Surrogate-model predictions

surrogate r2SCAN gives titanium-vacancy-assisted migration of titanium-site gallium in TiC (Fm-3m, #225) (rock-salt) a migration barrier of 4.73 eV.